| Formula | Theory | Remark | Volumetric mass density [g/cc] |
|---|---|---|---|
| amorphous Ga60Sb40 oxide | ML-r²SCAN+rVV10 | a learned potential made the glass | 5.62 |